Estimates, from a fitted model

# ML-estimated thermal conductivity [W/m·K]; ML-estimated formation enthalpy [eV/at.]; ML-estimated volume per atom [Å³/atom]; ML-estimated Young's modulus [GPa]
NiPt3 = 61 -0.05 14.11 230
Sm2GaAs2P = 1.65 -1.22 23.2 110
CeGa4AgSnSe9 = 0.70 -0.85 25.7 52
LiIrW = 38.9 -0.20 14.55 230
Mg3ZrPb3F22 = 2.27 -2.92 14.12 47
I-43d Zr3Ge4Pd3 = 4.96 -0.87 17.01 190
Ho3GaS6 = 1.72 -1.99 22.3 90
KNb2Yb3O10 = 2.71 -3.35 13.15 180
In0.995Se0.597S0.398B0.01 = 2.48 -0.63 26.4 43
MgI5Cl6 = 0.80 -0.64 34.6 13
Gd2.99Pb0.01Fe5O12 = 4.58 -2.55 12.10 180
Ni3SbSe4 = 11.2 -0.35 18.31 78
CdIn2Se3.2Te0.8 = 1.35 -0.62 29.5 40
Co2Se = 3.84 -0.17 13.73 100
NaNi0.43Ge1.57O4 = 2.62 -1.95 12.52 90
CuCo0.33Sn1.67S4 = 1.13 -0.51 20.3 74
Nb2As0.15CS0.85 = 15.6 -0.89 13.86 260
Cu3NbS3.73Se0.27 = 3.28 -0.71 20.4 63
Rh3B4 = 29.4 -0.31 9.67 290
NbMnIn = 8.0 -0.10 17.27 170
TbYO3 = 3.12 -3.89 14.36 190
K2BaSe2O8 = 1.43 -1.80 15.97 52
Ti0.947O0.06Se2 = 3.42 -1.24 21.6 55
P4_2/nmc Sr1.34Cd1.66P2 = 2.73 -0.83 24.7 80
Ge2Tm2Mg = 16.2 -0.80 21.5 140
ScBr3 = 1.70 -1.99 30.5 26
Mg0.02Ca0.98CO3 = 2.33 -2.52 11.75 90
Ca2Si7O16 = 2.99 -3.22 11.51 170
NbCoSi = 10.8 -0.70 13.44 330
Pm-3m NaZnI3 = 0.486 -1.01 37.2 15
I4_1/a LiY0.26Lu0.74F4 = 4.02 -4.03 11.72 90
MgSnAsP = 4.65 -0.40 25.8 66